Task: estimate the ML-r2SCAN with HSE06's shift result for amorphous Ga13Ge33S12Se42 (remark: a learned potential made the glass; this method failed a lab check).
Answer: predicted band gap energy by the Tauc method 1.17 eV

Task: estimate the ML-PBEsol result for a neutral N vacancy in KZr2N3 (I4/mmm) (N-rich).
Answer: ΔE_f 3.54 eV

Task: estimate the ML-r2SCAN+rVV10 result for SrAl4Te7 (Pmn21).
Answer: hole effective mass 1.29 mₑ

Q: What does ML-r2SCAN give for ordered YMg0.8Zn0.2 (P4/mmm)?
A: The plasma energy is 3.01 eV.